Estimated by a model fitted to DFT

ML-r2SCAN+rVV10 run on δ-TaNi3(010)/hexagonal WC(10-10) interface finished: work of separation = 4.9 J/m²
ML-r2SCAN+rVV10 run on rhombohedral Sb(0001)/orthorhombic WP2(111) interface finished: work of separation = 0.9 J/m²
ML-r2SCAN+rVV10 run on α-Ti3AlC2(0001)/cubic CoSi(111) interface finished: work of separation = 4.8 J/m²
ML-r2SCAN+rVV10 run on TiN(001)/SrMoO3(110) interface (remark: this method has passed no lab check, and failed one on pairs that react) finished: work of separation = 1.3 J/m²